Approximate values from a learned model for possibly hypothetical materials (not simulated directly)

Ba2VMo3F12 [I4/mmm] was studied in ML-HSE06 hybrid DFT, where its electronic permittivity equals 2.60.
Ba2SrCdSb2O [Immm] was studied in ML-HSE06 hybrid DFT, where its electronic permittivity equals 8.3.
Ag4BiF7 [P-1] was studied in ML-r2SCAN meta-GGA, where its electronic permittivity equals 3.59.
Ra2SrWO6 [P-3] was studied in ML-HSE06 hybrid DFT, where its electronic permittivity equals 3.91.
Fe9Cu2SO17 [C2/m] was studied in ML-r2SCAN+U and HSE06, where its electronic permittivity equals 5.45.
Within ML-HSE06 hybrid DFT, Sr3(AsO4)2 [R-3m] is found to have an electronic permittivity of 3.08.
Dy2Cu(SO4)2(TeO3)2 [P-1] was studied in ML-HSE06 hybrid DFT, where its electronic permittivity equals 3.28.
SrPuSn2F10 [C2/m] was studied in ML-r2SCAN meta-GGA, where its electronic permittivity equals 3.09.
Within ML-r2SCAN meta-GGA, GeRuSe [Pmn2_1] is found to have an electronic permittivity of 19.4.
Within ML-r2SCAN meta-GGA, wurtz-stannite Cu2HgSiS4 is found to have an electronic permittivity by r2SCAN of 8.1.
Ag2CaGeO4 [Cmmm] was studied in ML-r2SCAN meta-GGA, where its electronic permittivity equals 4.81.
Within ML-r2SCAN meta-GGA, La2SrZrO6 [P21/c] is found to have an electronic permittivity of 4.21.
Cs2Sn(NH2)6 [P-3] was studied in ML-r2SCAN and r2SCAN+rVV10, where its electronic permittivity equals 2.89.
Within ML-HSE06 hybrid DFT, CuBeGaSe3 [Cc] is found to have an electronic permittivity of 6.93.
ZnGeSbAs [Cc] was studied in ML-r2SCAN and r2SCAN+rVV10, where its electronic permittivity equals 16.0.
Within ML-HSE06 hybrid DFT, BaCdO2 [R-3m] is found to have an electronic permittivity of 4.08.